Estimates for ideal, clean interfaces

Compound, Theory, Remark, Interfacial work of separation [J m⁻²]
film of hexagonal LiO (0001) on rhombohedral Ba3Nb2O8 (0001), ML-estimated r²SCAN+rVV10, -, 1.54
film of orthorhombic Pt2Ge3 (100) on rhombohedral NaYS2 (10-11), ML-estimated r²SCAN+rVV10, this method failed a lab check: work of separation, 1.11
film of cubic TiIr3 (110) on rhombohedral ZnSnF6 (01-12), ML-estimated r²SCAN+rVV10, this method failed a lab check: work of separation, 1.14
F-43m NiMnSb(111) on Fm-3m AcH2(111), ML-estimated r²SCAN+rVV10, -, 2.11
film of hexagonal Si3N4 (11-20) on hexagonal Al5C3N (0001), ML-estimated r²SCAN+rVV10, -, 1.11
film of antifluorite Ir2P (110) on tetragonal NbAs (103), ML-estimated r²SCAN+rVV10, -, 2.62
film of α-MoB (001) on tetragonal Ba2Nb5O9 (001), ML-estimated r²SCAN+rVV10, -, 1.47
C2/m Pt3Si(11-1) on R-3c LaAlO3(0001), ML-estimated r²SCAN+rVV10, this method failed a lab check: work of separation, 1.33
TiAl(101) on GaPO4(01−12) (berlinite structure), ML-estimated r²SCAN+rVV10, this method failed a lab check: a work of adhesion's change between two substrates, 1.95
film of rhombohedral HgIn (01-12) on Heusler Co2MnSn (111), ML-estimated r²SCAN+rVV10, -, 2.65
Pnma GdGaO3(100) on Pa-3 RuS2(100), ML-estimated r²SCAN+rVV10, -, 1.08
Pnma Cr3C2(101) on I41/amd Sn(110), ML-estimated r²SCAN+rVV10, -, 2.43
film of fcc Co (111) on tetragonal SnF4 (001), ML-estimated r²SCAN+rVV10, this method failed a lab check: work of separation, 0.56
film of orthorhombic Ir2Si (001) on body-centered tetragonal In (001), ML-estimated r²SCAN+rVV10, -, 2.58
film of rock-salt KH (100) on hexagonal Al5C3N (0001), ML-estimated r²SCAN+rVV10, -, 0.49
Pbam Bi2Al4O9(010) on Cmc21 ZrGeTe4(010), ML-estimated r²SCAN+rVV10, -, 0.2
film of trigonal HfS2 (0001) on rhombohedral KPrTe2 (0001), ML-estimated r²SCAN+rVV10, -, 0.35
Sr(111) on Ca-ended CaTiO3(010) (orthorhombic perovskite structure), ML-estimated r²SCAN+rVV10, this method failed a lab check: a work of adhesion's change between two substrates, 0.71
film of antifluorite Ir2P (111) on tetragonal Ta2Si (112), ML-estimated r²SCAN+rVV10, -, 4.42
film of cubic CoAl (110) on rhombohedral TlErS2 (0001), ML-estimated r²SCAN+rVV10, this method failed a lab check: work of separation, 0.66
film of orthorhombic Cr3C2 (100) on Heusler Co2FeSi (100), ML-estimated r²SCAN+rVV10, -, 5.16
film of trigonal SrMg2Sb2 (10-11) on trigonal BaMg2Bi2 (10-11), ML-estimated r²SCAN+rVV10, -, 1
film of hexagonal Ti (10-10) on tetragonal ThOSe (001), ML-estimated r²SCAN+rVV10, this method failed a lab check: work of separation, 1.88
film of hexagonal MoC (10-10) on TaN (10-11) (P-6m2), ML-estimated r²SCAN+rVV10, -, 5.22
P6422 TaSi2(10-10) on R-3c IrF3(10-11), ML-estimated r²SCAN+rVV10, this method failed a lab check: work of separation, 3.74
film of body-centered tetragonal In (001) on cubic TbNiSb (110), ML-estimated r²SCAN+rVV10, this method failed a lab check: work of separation, 1.41
film of hexagonal MnAs (10-10) on fcc Co (100), ML-estimated r²SCAN+rVV10, -, 2.8
film of CrB-type NiB (111) on hexagonal Mg (0001), ML-estimated r²SCAN+rVV10, -, 2.1
film of tetragonal BaNb4O6 (100) on tetragonal ThOSe (001), ML-estimated r²SCAN+rVV10, this method failed a lab check: work of separation, 1.17
film of bcc Nb (100) on trigonal SiTe2 (0001), ML-estimated r²SCAN+rVV10, -, 3.31
film of Cu3Au-type PaIr3 (111) on cubic CaS (100), ML-estimated r²SCAN+rVV10, this method failed a lab check: work of separation, 1.35
film of cubic ZrIr3 (100) on cubic LaPt2 (110), ML-estimated r²SCAN+rVV10, -, 3.72